Surrogate-model predictions

ML-estimated r2SCAN+rVV10 predicts that CaTe(100) on a HgCdTe2(112) [zincblende (110)] substrate has a work of separation per unit area of 0.25 J/m^2.
ML-estimated r2SCAN+rVV10 gives PdAs2(111) on a fcc Co(111) substrate a work of separation per unit area of 2.86 J/m^2.
ML-estimated r2SCAN+rVV10 predicts that AlO2H(100) on a BeO(11-20) substrate has a work of separation per unit area of 0.46 J/m^2.
ML-estimated r2SCAN+rVV10 predicts that Gd2BiO2(101) on a CaWO4(001) substrate (remark: this method failed a lab check: work of separation) has a work of separation per unit area of 1.01 J/m^2.
ML-estimated r2SCAN+rVV10 gives SrMg2N2(0001) on an YNiSb(110) substrate a work of separation per unit area of 1.41 J/m^2.
ML-estimated r2SCAN+rVV10 gives P63/mmc Pm(0001) on Fm-3m NbC(100) a work of separation per unit area of 2.64 J/m^2.
ML-estimated r2SCAN+rVV10 gives Ag(111) on a NbSi2(10-11) substrate a work of separation per unit area of 2.32 J/m^2.
ML-estimated r2SCAN+rVV10 predicts that V(110) on a W5Si3(101) substrate has a work of separation per unit area of 5.12 J/m^2.
ML-estimated r2SCAN+rVV10 predicts that Ga(111) on an InN(11-20) substrate (remark: this method failed a lab check: work of separation) has a work of separation per unit area of 2.02 J/m^2.
ML-estimated r2SCAN+rVV10 gives AlInP2(112) [zincblende (110)] on a GaAs(110) substrate a work of separation per unit area of 1.85 J/m^2.
ML-estimated r2SCAN+rVV10 gives Pt3Si(10-1) on a CoSi2(111) substrate a work of separation per unit area of 3.11 J/m^2.
ML-estimated r2SCAN+rVV10 gives Sb(0001) in contact with Y-terminated YB2(11−21) (remark: this method has passed no lab check, and failed one on pairs that react) an interface separation energy of 1.37 J/m^2.
ML-estimated r2SCAN+rVV10 gives CdO(100) on a Cs2PbCl6(100) substrate a work of separation per unit area of 0.2 J/m^2.
ML-estimated r2SCAN+rVV10 gives Sb2Te2Se(0001) on a GeS(001) substrate a work of separation per unit area of 0.23 J/m^2.
ML-estimated r2SCAN+rVV10 gives Ni2Si(101) on a Ba2OTe(001) substrate (remark: this method failed a lab check: work of separation) a work of separation per unit area of 1 J/m^2.
ML-estimated r2SCAN+rVV10 predicts that Cmcm BaZnOS(110) on I41/amd ScPO4(100) has a work of separation per unit area of 1.01 J/m^2.